formula, symmetry, system, method, remark, result
orthorhombic Ba3Mn2FeSi6B3, Cmcm, -, ML-r²SCAN, -, estimated band gap 0.00 eV
Lu4Hf6Be3Ge2O25, Immm, "O vacancy, in the growth that favours it most", ML-r2SCAN with HSE06 band edges, further charges may be stable, midgap formation energy 1.67 eV
monoclinic Na2MgHfTe4, P2/m, -, ML-r²SCAN, -, shear modulus 20.9 GPa
"Ge/Zn0.5Cd0.5S0.1875Se0.375Te0.4375 heterojunction, (110) orientation, at the in-plane lattice constant of GaAs", -, -, ML-HSE06 with spin–orbit coupling, this method failed a lab check, valence band discontinuity ΔEv (positive if higher in Ge) 0.77 eV
"β-(AlxGa1−x)2O3 (x = 0.375)/β-AlInxGa1−xO3 (x = 0.5) heterojunction, (−201) orientation, at the in-plane lattice constant of β-Al0.25Ga1.75O3", -, -, an ML model of a dielectric-dependent hybrid with spin–orbit coupling, this method failed a lab check, valence band discontinuity ΔEv (positive if higher in β-Al0.75Ga1.25O3) -0.37 eV
orthorhombic Ag2InSbO6, Pmn2_1, -, ML-r2SCAN+rVV10, -, estimated band gap 0.21 eV
monoclinic SiTa2O8, C2/c, (1 0 0) face, ML-r²SCAN, -, IP 7.85 eV
In0.5625Al0.4375As0.5625Sb0.4375/AlSb on GaSb(001), -, -, ML-HSE06 with spin–orbit coupling, this method failed a lab check, conduction band discontinuity ΔEc (positive if higher in AlSb) 0.64 eV